At the ML-r²SCAN level, Ca5 Ni1 Sn4 (P4/mmm) shows an estimated band gap of 0.0 eV. According to ML-r2SCAN+U, AgCuScF6 (C2/c) has an estimated band gap of 1.6 eV. According to ML-r²SCAN, Er2 In2 La8 Mg5 Sn2 (C2/m) (remark: 4f levels left out) has an estimated band gap of 0.0 eV. According to ML-r²SCAN, Au1 Ca2 Ga7 (P4mm) has an estimated band gap of 0.0 eV.